Values estimated by a neural network (not calculations)

When a MgGeP2 (001)/Cu3Al (021) stack is calculated with ML-r²SCAN+rVV10 (remark: this method failed a lab check), the work of separation is 2.11 J/m2. We ran ML-r²SCAN+rVV10 on an Y2BiO2 (101)/Co2FeAl (111) stack (remark: this method failed a lab check) and found that its work of separation is 2.28 J/m2. When a Li (100)/AlInN2 (100) [wurtzite (11-20)] stack is calculated with ML-r²SCAN+rVV10 (remark: this method failed a lab check), the work of separation is 2.32 J/m2. When R-3m SnSb2Te4(0001) on Fm-3m Li2O(111) is calculated with ML-r²SCAN+rVV10 (remark: this method failed a lab check), the work of separation is 0.26 J/m2. When a Hf5Te4 (100)/CaTiO3 (100) stack is calculated with ML-r²SCAN+rVV10 (remark: this method failed a lab check), the work of separation is 0.93 J/m2. When a Mo2C (101)/YNi2 (111) stack, coincidence cell 2 is calculated with ML-r²SCAN+rVV10 (remark: this method failed a lab check), the work of separation is 4.02 J/m2. We ran ML-r²SCAN+rVV10 on a NdMg2 (111)/TiSi (210) stack (remark: this method failed a lab check) and found that its work of separation is 2.22 J/m2. When a PbS (110)/V2MoO8 (010) stack is calculated with ML-r²SCAN+rVV10 (remark: this method failed a lab check), the work of separation is 0.83 J/m2.